Estimates, from a fitted model

ML-estimated lattice constant c [angstroms]
Ce2Si2In (P4/mbm, no. 127): 5.17
P-3m1 ScMn2Sb2: 6.82
EuSi2Pt2 (I4/mmm, no. 139): 10.20
ScCoGa5 (P4/mmm, no. 123): 6.74
R-3m Sn2Pd3Se2: 16.09
CeBe4Mo (P-3m1, no. 164): 4.587
Mn2.6362Ru0.0538Fe0.62Ge (P63/mmc, no. 194): 5.54
KB(CP)4 (I41/a, no. 88): 12.67
LiSeBN2 (I4/mmm, no. 139): 11.98
Na2Mn2B2O7 (P-31c, no. 163): 7.45
CaRh6Si4 (P-6m2, no. 187): 3.808
Sn0.3Ge0.7Sb2Te4 (R-3m, no. 166): 38.89
Yb3Al3NiAs2 (P-62m, no. 189): 5.34
Na4Co6Ta3O24 (R-3c, no. 167): 12.49
H6SnN2Cl2 (P4/mnc, no. 128): 7.74
P6/mmm MgCo6Si6: 6.87